Surrogate-model predictions

monoclinic hafnium oxide, Lu at the Hf position adjacent to N at an interstitial site (Lu_Hf–N_i) by surrogate HSE => Eb (isolated defects minus complex) for Lu_Hf⁻ + N_i³⁺ → (Lu_Hf-N_i)²⁺ 1.11 eV